Estimated by a model fitted to DFT

crystal; space group; system; functional; remark; charge-state transition level (2+/+) referenced to the VBM [eV]
bixbyite In2O3; Ia-3; B on In's site next to Hf on In's site; surrogate HSE06; shallow levels aren't counted; 0.41